Approximate values from a learned model

We ran ML-r²SCAN+rVV10 on C15H12F2N2 (No. 2) and found that its valence band DOS mass is 9 m_0.
When Hf2Ga/GaP(100) is calculated with ML-r²SCAN with HSE06 band edges (remark: this method failed a lab check), the p-type SBH is 1.2 eV.
We ran ML-r2SCAN on Y5ScMg4 (No. 99) and found that its vt is 2.7 km s⁻¹.
We ran ML-r²SCAN+U and HSE06 on LiCd2P3O10 (P21/m) and found that its maximum polar LO phonon wavenumber is 1287 cm-1.
We ran ML-r2SCAN on BaRu2O6 (No. 162) and found that its Debye temperature from the mean phonon frequency is 673 K.
We ran ML-r2SCAN on Ca3Pd7Ga2 (R-3m) and found that its imaginary part of the interband dielectric function at 0.75 eV is 53.
We ran ML-r²SCAN with HSE06 band edges on HfRu/Si(100), with Sc segregated at the interface (remark: this method failed a lab check) and found that its p-type SBH is 0.8 eV.
We ran ML-OFR2 on Ni3Ir (No. 194) and found that its magnetization is 0.65 T.
We ran ML-r2SCAN on Ag2Tl (No. 189) and found that its B/G ratio is 4.3.
When HfZrTiPd4Ge4 (No. 6) is calculated with ML-r2SCAN, the second-order elastic constant C66 is 81 GPa.
We ran ML-r2SCAN on LaCuNi12Pb2 (No. 12) and found that its predicted SOC-corrected band gap is 0.0 eV.
We ran ML-HSE06 on Pb3Ga3SbSi2O14 (P321) and found that its electronic contribution to the polarizability is 36 Å³ per formula unit.